Estimated by a model fitted to DFT

baddeleyite-type hafnium(IV) oxide, O_i-In_Hf pair
functional: estimated HSE06 hybrid DFT
association energy for Fermi energy at the conduction band edge (isolated defects minus complex): -0.25 eV

theta-aluminum(III) oxide, Si_Al-In_Al pair
functional: estimated HSE06 hybrid DFT
association energy for neutral defects (isolated defects minus complex): 0.18 eV

4H-carborundum [P6_3mc, #186], Ag_C-Ag_C pair
functional: ML-predicted HSE06 hybrid DFT
association energy for Ag_C^{-1} + Ag_C^{-1} → (Ag_C–Ag_C)^{-2} (isolated defects minus complex): 1.38 eV

gallium mononitride, Na_i-Be_Ga pair
functional: ML-HSE06 hybrid DFT
association energy for neutral defects (isolated defects minus complex): 3.64 eV

monoclinic zirconium(IV) oxide [P2_1/c, #14], Na_i-V_O pair
functional: surrogate HSE06 hybrid DFT
association energy for V_O^{0} + Na_i^{+1} → (V_O–Na_i)^{+1} (isolated defects minus complex): 0.62 eV

α-quartz silicon(IV) oxide [P3_221, #154], Cr_i-Mg_Si pair
functional: ML-predicted HSE06 hybrid DFT
association energy for neutral defects (isolated defects minus complex): 6.49 eV